{"compound": "rhombohedral RbPbF3", "space_group": "#161", "method": "ML-r2SCAN meta-GGA", "electron effective mass mn* (density of states) [m_e]": 2.43}
{"compound": "orthorhombic SrCuUSe3", "space_group": "#63", "method": "ML-r2SCAN meta-GGA", "electron effective mass mn* (density of states) [m_e]": 0.84}
{"compound": "triclinic C32H32CuB2O10", "space_group": "#2", "method": "ML-r²SCAN+rVV10", "electron effective mass mn* (density of states) [m_e]": 12.9}
{"compound": "BaGeTe3", "space_group": "P21/c", "method": "ML-r²SCAN+rVV10", "electron effective mass mn* (density of states) [m_e]": 1.16}
{"compound": "triclinic BeGa2B2Se7", "space_group": "#1", "method": "ML-r²SCAN+rVV10", "electron effective mass mn* (density of states) [m_e]": 0.73}
{"compound": "hexagonal SbScH2Cl4", "space_group": "#187", "method": "ML-r²SCAN+rVV10", "electron effective mass mn* (density of states) [m_e]": 5.7}
{"compound": "hexagonal Zr3Mn2CrPb3O18", "space_group": "#194", "method": "ML-r²SCAN+U", "electron effective mass mn* (density of states) [m_e]": 3.8}
{"compound": "monoclinic Na2ZnSn5", "space_group": "#9", "method": "ML-r2SCAN meta-GGA", "electron effective mass mn* (density of states) [m_e]": 0.73}
{"compound": "monoclinic CaSnSe2", "space_group": "#14", "method": "ML-r2SCAN meta-GGA", "electron effective mass mn* (density of states) [m_e]": 0.63}
{"compound": "tetragonal Cs3BaMg2H9", "space_group": "#115", "method": "ML-r2SCAN meta-GGA", "electron effective mass mn* (density of states) [m_e]": 1.00}
{"compound": "monoclinic Al4FeO8", "space_group": "#12", "method": "ML-r²SCAN+U", "electron effective mass mn* (density of states) [m_e]": 9.8}
{"compound": "monoclinic Al4GeO8", "space_group": "#12", "method": "ML-r2SCAN meta-GGA", "electron effective mass mn* (density of states) [m_e]": 0.45}